A fitted model's guesses for real and hypothetical materials (not simulated directly):

With ML-r2SCAN meta-GGA, we obtain for NpTe (Pnma) a mean linear thermal expansion at 300 K of 14 ppm/K. Calculations on Ti2IrN (R-3m) with ML-r2SCAN meta-GGA yield a shear modulus of 112 GPa.